Task: estimate the ML-r2SCAN+rVV10 result for C5H5YO4S (P212121).
Answer: m_h* 4.2 mₑ

Task: estimate the ML-r2SCAN+rVV10 result for BH₄N₂F₂ (P2₁).
Answer: m_h* 4.0 mₑ

Task: estimate the ML-DFT (r2SCAN) result for BaSr₂AlO₄F (I4/mcm).
Answer: m_h* 2.22 mₑ

Task: estimate the ML-r2SCAN+rVV10 result for Ba₁₅F₁₆GaN₃O (P1̄).
Answer: m_h* 2.54 mₑ

Q: What does ML-r2SCAN+rVV10 give for N14H18 (P21/c)?
A: The m_h* is 8.0 mₑ.

Q: What does ML-r2SCAN+rVV10 give for Mg₄SnGe₂H₄O₁₁ (P3̄)?
A: The m_h* is 5.3 mₑ.

Task: estimate the ML-DFT (r2SCAN) result for YSb2O4I (P4/mmm).
Answer: m_h* 0.56 mₑ

Q: What does ML-r2SCAN+U+rVV10 give for TlSn₂VCl₈ (P3)?
A: The m_h* is 3.6 mₑ.